ML-r²SCAN predicts that Ca$_{3}$Pd$_{2}$Ga$_{4}$ [C2/m, No. 12] has a R at λ = 550 nm of 62.7 %.

ML-r²SCAN predicts that Hf2RhPt [Pmc21] has a R at λ = 550 nm of 47.7 %.

ML-r²SCAN gives Ga$_{5}$Pb$_{3}$ [P6$_{3}$/mcm, No. 193] a R at λ = 550 nm of 79.6 %.

ML-r²SCAN gives HfMgMn2 [P4212] a R at λ = 550 nm of 54.7 %.